Formula & Symmetry & System & Theory & Result \\
\hline
Al4Ga12P15N & R3m, No. 160 & temperature: 300 & ML-DFT-r2SCAN & average lattice thermal conductivity κL at 300 K without isotope scattering (Boltzmann transport equation, r2SCAN) 42 W m-1 K-1 \\
AlGaI4 & Pm, No. 6 & absolute temperature 300 K & ML-r2SCAN+rVV10 & lattice contribution to thermal conductivity in the isotopically pure limit 0.4 W m-1 K-1 \\
HgFr4SbAs & Imm2, No. 44 & absolute temperature 300 K & ML-r2SCAN+rVV10 & lattice contribution to thermal conductivity in the isotopically pure limit 0.31 W m-1 K-1 \\
Mg2CaP2 & P-3m1, No. 164 & absolute temperature 300 K & ML-DFT-r2SCAN & lattice contribution to thermal conductivity in the isotopically pure limit 8 W m-1 K-1 \\
Al2GeTe & I-42d & - & ML-DFT-r2SCAN & average lattice thermal conductivity κL at 300 K without isotope scattering (Boltzmann transport equation, r2SCAN) 24 W m-1 K-1 \\
magnesium ferrite & Fd-3m, No. 227 & temperature: 300 & ML-DFT-r2SCAN & average lattice thermal conductivity κL at 300 K without isotope scattering (Boltzmann transport equation, r2SCAN) 20 W m-1 K-1 \\
GaLuO3 & P63cm, No. 185 & temperature: 300 & ML-DFT-r2SCAN & average lattice thermal conductivity κL at 300 K without isotope scattering (Boltzmann transport equation, r2SCAN) 15 W m-1 K-1 \\
Sc2GeS4 & I213, No. 199 & temperature: 300 & ML-r2SCAN+rVV10 & average lattice thermal conductivity κL at 300 K without isotope scattering (Boltzmann transport equation, r2SCAN) 1.3 W m-1 K-1 \\
K2TiF8 & C2/m & at 300 K & ML-DFT-r2SCAN & lattice contribution to thermal conductivity in the isotopically pure limit 0.8 W m-1 K-1 \\
manganese(II) fluoride & P42/mnm, No. 136 & absolute temperature 300 K & ML-r2SCAN+U & lattice contribution to thermal conductivity in the isotopically pure limit 7 W m-1 K-1 \\
KCaBe2Y2O6F & P-31c, No. 163 & absolute temperature 300 K & ML-DFT-r2SCAN & lattice contribution to thermal conductivity in the isotopically pure limit 5 W m-1 K-1 \\
MnBaS2 & P4/nmm, No. 129 & absolute temperature 300 K & ML-DFT-r2SCAN & lattice contribution to thermal conductivity in the isotopically pure limit 3.2 W m-1 K-1 \\
W7Zn3La2O18 & P2/c, No. 13 & absolute temperature 300 K & ML-r2SCAN+U & lattice contribution to thermal conductivity in the isotopically pure limit 4 W m-1 K-1 \\
Al2SbAsO8 & P2, No. 3 & absolute temperature 300 K & ML-r2SCAN+rVV10 & lattice contribution to thermal conductivity in the isotopically pure limit 29 W m-1 K-1 \\
V2Hg2O7 & P-1, No. 2 & absolute temperature 300 K & ML-DFT-r2SCAN & lattice contribution to thermal conductivity in the isotopically pure limit 1.5 W m-1 K-1 \\
Mg3Bi2Se6 & R3 & at 300 K & ML-r2SCAN+rVV10 & lattice contribution to thermal conductivity in the isotopically pure limit 1.1 W m-1 K-1 \\
VRb2CsSe3S & Pnma, No. 62 & absolute temperature 300 K & ML-r2SCAN+rVV10 & lattice contribution to thermal conductivity in the isotopically pure limit 0.32 W m-1 K-1 \\
Rh2MgO4 & Fd-3m, No. 227 & temperature: 300 & ML-DFT-r2SCAN & average lattice thermal conductivity κL at 300 K without isotope scattering (Boltzmann transport equation, r2SCAN) 61 W m-1 K-1 \\
Ga2SrO4 & Fd-3m & at 300 K & ML-r2SCAN+rVV10 & lattice contribution to thermal conductivity in the isotopically pure limit 3 W m-1 K-1 \\
Mg3Sr2S5 & Pnnm, No. 58 & - & ML-DFT-r2SCAN & average lattice thermal conductivity κL at 300 K without isotope scattering (Boltzmann transport equation, r2SCAN) 2.2 W m-1 K-1 \\
AgCoInF6 & P-31c & at 300 K & ML-r2SCAN+U & lattice contribution to thermal conductivity in the isotopically pure limit 1.4 W m-1 K-1 \\
PdBi6Cu5ZnO16 & Cmmm, No. 65 & absolute temperature 300 K & ML-r2SCAN+U & lattice contribution to thermal conductivity in the isotopically pure limit 2.8 W m-1 K-1 \\
Zn2TlNS2 & Imm2 & temperature: 300 & ML-r2SCAN+rVV10 & average lattice thermal conductivity κL at 300 K without isotope scattering (Boltzmann transport equation, r2SCAN) 11 W m-1 K-1 \\
Sn2PaIn3Te6 & C2/m, No. 12 & absolute temperature 300 K & ML-DFT-r2SCAN & lattice contribution to thermal conductivity in the isotopically pure limit 0.6 W m-1 K-1 \\
Sc3AlP4 & I-42m & temperature: 300 & ML-r2SCAN+rVV10 & average lattice thermal conductivity κL at 300 K without isotope scattering (Boltzmann transport equation, r2SCAN) 16 W m-1 K-1 \\
Li2Hf3O7 & Pbcm & at 300 K & ML-DFT-r2SCAN & lattice contribution to thermal conductivity in the isotopically pure limit 5 W m-1 K-1 \\
Gd6SO12 & R-3, No. 148 & absolute temperature 300 K & ML-DFT-r2SCAN & lattice contribution to thermal conductivity in the isotopically pure limit 4 W m-1 K-1 \\
MnSrSiO5 & C2/c, No. 15 & absolute temperature 300 K & ML-DFT-r2SCAN & lattice contribution to thermal conductivity in the isotopically pure limit 6 W m-1 K-1 \\
Bi12La3AcTe24 & Cm, No. 8 & - & ML-r2SCAN+rVV10 & average lattice thermal conductivity κL at 300 K without isotope scattering (Boltzmann transport equation, r2SCAN) 0.8 W m-1 K-1 \\
Ga2CdSe3S & P1, No. 1 & temperature: 300 & ML-r2SCAN+rVV10 & average lattice thermal conductivity κL at 300 K without isotope scattering (Boltzmann transport equation, r2SCAN) 5 W m-1 K-1 \\
BaTb2O4 & Pnma & at 300 K & ML-r2SCAN+U & lattice contribution to thermal conductivity in the isotopically pure limit 5 W m-1 K-1 \\
Zn2CdMgO4 & I-42m, No. 121 & - & ML-DFT-r2SCAN & average lattice thermal conductivity κL at 300 K without isotope scattering (Boltzmann transport equation, r2SCAN) 16 W m-1 K-1 \\